Estimates, from a fitted model

For each compound: ML-estimated band gap [electronvolts]; ML-estimated shear modulus [gigapascals]; ML-estimated bulk modulus [GPa]; ML-estimated formation enthalpy per atom [eV/atom]; ML-estimated high-frequency dielectric constant
Mn$_3$Yb$_4$S$_9$Cl$_2$ = 1.8 26 54 -1.76 6.2
InCu$_{0.92}$Ag$_{0.08}$S$_2$ = 1.5 25 66 -0.61 7.0
Zn2Cu3Cl7N = 3.1 10 25 -0.90 3.32
NiTmRbS$_4$ = 1.1 19 39 -1.34 5.9
NdNb7O19 = 3.5 52 180 -2.97 5.5
RbSbS$_2$O$_8$ = 4.6 15 23 -1.67 2.88
RbGeTaSe$_5$ (P$\bar{1}$, No. 2) = 1.4 12 21 -0.80 7.0
SnGaRbS$_4$ = 2.9 11 20 -0.95 4.36
Bi$_{0.92}$Sb$_{1.08}$Se$_2$S = 0.76 19 39 -0.29 17.6
Zn$_{0.08}$Cd$_{0.92}$Se = 1.8 16 54 -0.73 6.2
PtSe3 = 0.9 27 48 -0.31 16.9
Al$_{0.64}$In$_{0.1235}$Sn$_{0.0065}$Ga$_{0.23}$N = 4.1 110 180 -1.20 4.57
NaAsP2S6 = 2.5 10 17 -0.50 5.2
CuInS$_{0.2}$Se$_{1.8}$ = 1.0 22 58 -0.52 8.0
PrAl₀.₀₈In₂.₉₂S₆ = 1.2 28 67 -1.17 7.7
Ca$_{10}$Ge$_{16}$Ga$_6$Se$_{51}$ = 2.1 17 38 -0.86 6.6
ErLiSe$_2$ = 2.8 28 45 -1.91 5.8
TlP$_2$GaSe$_6$ = 2.1 11 24 -0.38 7.3
Ga$_{0.95}$Hg$_{0.1}$Sb$_{0.9}$Te$_{0.05}$ = 0.62 29 56 -0.20 14.7
EuGa$_2$P$_{1.9}$As$_{0.1}$ = 0.8 44 66 -0.90 11.1
EuNa$_2$SiSe$_4$ = 2.4 16 31 -1.39 4.74
Y0.778Lu0.219Yb0.0026Tb0.0004VO4 = 3.7 52 130 -3.18 3.94
VAgS2 = 0.70 32 80 -0.76 11.7
Sr$_3$GeS$_5$ = 3.1 23 43 -1.79 4.81